Estimated by a model fitted to DFT

Compound, Symmetry, Case, Method, Result
hexagonal La2O3, P-3m1, C on La's site next to a vacancy of La, ML-HSE06 hybrid DFT, binding energy (positive if they attract) (C_La(-1) + v_La(-3) → C_La–v_La(-4)) 0.27 eV
rhombohedral lanthanum aluminium oxide, R-3c, Ni-Mn pair (Ni_i–Mn_La), ML-predicted HSE06 hybrid DFT, binding energy (positive if they attract) (Fermi level at the conduction band's bottom) 1.54 eV
monoclinic hafnium(IV) oxide, -, vacancy-vacancy pair (V_Hf–V_Hf), estimated HSE06 hybrid DFT, binding energy (positive if they attract) (between neutral defects) 1.13 eV
diamond cubic Si, Fd-3m, Bi on Si's site next to H on Si's site, surrogate HSE06 hybrid DFT, binding energy (positive if they attract) (Bi_Si(0) + H_Si(-1) → Bi_Si–H_Si(-1)) 1.27 eV